Estimates for ideal, clean interfaces

| Formula | Theory | Remark | Work of separation W$_{sep}$ [J m-2] |
|---|---|---|---|
| cerium (111) on top of spinel-type magnesium gallate (001) | surrogate r2SCAN+rVV10 | this method failed a lab check: a work of adhesion's change between two substrates | 1.6 |
| indium bismuthide (001) deposited on LiTa$_{3}$O$_{8}$ (010) | surrogate r2SCAN+rVV10 | this method failed a lab check: work of separation | 0.5 |